Estimates for ideal, clean interfaces

estimated r2SCAN+rVV10 run on Pm-3m TbZn(111) on Pm-3m Pd3Sn(111) finished: separation work = 2.96 J m-2
estimated r2SCAN+rVV10 run on tetragonal Ta3B2(100) covered by orthorhombic PtGe2(101) finished: separation work = 3.8 J m-2
estimated r2SCAN+rVV10 run on orthorhombic SrSi6N8(100) covered by tetragonal Ca4Sb2O(001) finished: separation work = 1.67 J m-2
estimated r2SCAN+rVV10 run on Cmcm ScGe(111) on R-3m Ca2PI(10-14) (remark: this method failed a lab check: work of separation) finished: separation work = 0.89 J m-2